# Neural-network predictions for materials that may not exist (not calculations)

Calculations on the TaRu3Ca2Ba6O18(11-1) surface (Cm, no. 8) with ML-r²SCAN yield a surface energy γ of 1.06 J/m².

With ML-r²SCAN+rVV10, we obtain for the (112) surface of CuCd2GaSe4 (I-4m2) a surface energy γ of 0.51 J/m².

With ML-r²SCAN+rVV10, we obtain for the Sn2Ba3C2(010) surface (P21/m, no. 11) a surface energy γ of 0.59 J/m².

Calculations on the (111) surface of SrIn2Se4 (Fddd) with ML-r²SCAN+rVV10 yield a surface energy γ of 0.51 J/m².

Calculations on the VAlLuGd3S9(10-10) surface (P63, no. 173) with ML-r²SCAN yield a surface energy γ of 0.70 J/m².

Calculations on the In2Rb2O3(10-1) surface (C2/c, no. 15) with ML-r²SCAN+rVV10 yield a surface energy γ of 0.58 J/m².

Calculations on the ordered SnTe0.25S0.75(102) surface (Pm, no. 6) with ML-r²SCAN yield a surface energy γ of 0.21 J/m².

Calculations on the Ni11Cu2Pa6O28(10-1) surface (C2, no. 5) with ML-r²SCAN yield a surface energy γ of 1.23 J/m².

With ML-r²SCAN, we obtain for the Au2Ag3BaF10(110) surface (I422, no. 97) a surface energy γ of 0.33 J/m².

Calculations on the InCs6Sb3(001) surface (P21/m, no. 11) with ML-r²SCAN+rVV10 yield a surface energy γ of 0.28 J/m².

With ML-r²SCAN+rVV10, we obtain for the SnSrSe2(110) surface (Pmc21, no. 26) a surface energy γ of 0.51 J/m².

Calculations on the MgTlY4Se4(210) surface (I4/m, no. 87) with ML-r²SCAN+rVV10 yield a surface energy γ of 0.72 J/m².